ML estimates for known or invented materials (not simulated directly)

compound & symmetry & functional & unscreened plasma energy of free electrons [eV] \\
\hline
tetragonal Sr2Au3Ga4In & No. 115 & ML-r²SCAN & 5.35 \\
tetragonal Zr2RuSn & No. 123 & ML-r²SCAN & 3.83 \\
orthorhombic Ca2Mg4RhPd & No. 38 & ML-r²SCAN & 4.49 \\
tetragonal Y2RuNb & No. 123 & ML-r²SCAN & 4.55 \\